Compound & Functional & Unrelaxed separation energy per unit area [J m⁻²] \\
\hline
HfSiS/1L-PtS2 contact & ML-r2SCAN+rVV10 & 0.28 \\
TiSe2/1L-Bi2Te3 contact & ML-r2SCAN+rVV10 & 0.25 \\
PdBi2/1L-BiOI contact & ML-r2SCAN+rVV10 & 0.29 \\
NbC(100)/1L-α-In2Se3 (octahedral In down) contact & ML-r2SCAN+rVV10 & 0.87 \\
Cu(111)/1L-ZrS2 contact & ML-r2SCAN+rVV10 & 1.16 \\
Ag(111)/1L-WS2 contact & ML-r2SCAN+rVV10 & 0.63 \\
IrO2(110)/1L-PdS2 contact & ML-r2SCAN+rVV10 & 0.80 \\
graphite/1L-InSe contact & ML-r2SCAN+rVV10 & 0.26 \\